* BaAu₃La₃ [P6₃/m, #176], V_La⁰, μ_La at the La-rich limit: ML-DFT (r2SCAN) defect formation energy 1.81 eV
* fcc Ga, isolated Sr solute atom: ML-DFT (r2SCAN) solution energy relative to the elemental solute 0.17 eV
* Sr₂LaSc₁₁O₂₀ [P2₁, #4]: ML-r2SCAN+rVV10, averaged at 300 K average effective mass of holes 4.3 m_e
* Fe₃Si(100) [Fm3̄m] contact to KZnF₃(110) [Pm3̄m]: ML-r2SCAN+rVV10 with HSE06 band edges (remark: this method failed a lab check) n-type barrier height 1.84 eV